{"formula": "Zn₈Ho₃", "sg": "Immm", "xc": "ML-r²SCAN", "elastic constant C44 [GPa]": 47.9}